Approximate values: calculated results with some random noise added.

The approximate r²SCAN+rVV10 with HSE06 band edges prediction for the valence band offset Ev(bottom layer) − Ev(top layer) of the BiOI/HfS₂ vdW heterojunction (remark: this method failed a lab check: barrier for holes) is 0.01 eV.
If you need the association energy (positive if bound) for Fermi energy at the valence band edge for a B–vacancy defect pair (B_{Ga}–v_{Ga}) in GaAs (remark: B_Ga–v_Ga can rearrange into a lower defect; v_Ga can rearrange into a lower defect), approximate HSE gives 0.04 eV.
Q: What is the approximate HSE association energy (positive if bound) for Fermi energy at the conduction band edge for an O–Re defect pair (O_{Se}–Re_{W}) in 2H-WSe₂ (remark: the donor level of Re_W is probably too deep)? A: about 0.2 eV.
We report the approximate r²SCAN segregation energy relative to bulk silicon for tellurium occupying Ge or Si lattice sites at the interface of Si₀.₅Ge₀.₅ on (110)-oriented silicon (0.6×10¹⁴/cm²) (remark: the alloy is an ordered stand-in) as -0.10 eV.
The approximate r²SCAN result for the Em (3D, upper bound) of migration of the Ta interstitial in YOF (No. 166, rhombohedral, +5 charge state) (remark: In r2SCAN a form with the displaced host atom further from the guest, or the host further rearranged, lies up to 0.3 eV below the lowest compact form; In r2SCAN the search met a form with two or more host atoms on other elements' sites, 3.6 eV under the path's top; The r2SCAN search in 96 sites also met a path whose top is at only about 2.0 eV) is about 4.30 eV.
The predicted Em (3D, upper bound) for migration of the Fe interstitial in ZrO₂ (No. 14, monoclinic, neutral, unpaired electrons: 2), using approximate r²SCAN, is 2.3 eV.
Entry for a Be–vacancy defect pair (Be_{B}–v_{N}) in cubic BN: approximate HSE acceptor ionization energy (−1/0) = 5.33 eV.
In the approximate HSE description of an Al–Na defect pair (Al_{Si}–Naᵢ) in α-quartz SiO₂, the association energy (positive if bound) for neutral pair from neutral constituents is 7.6 eV.
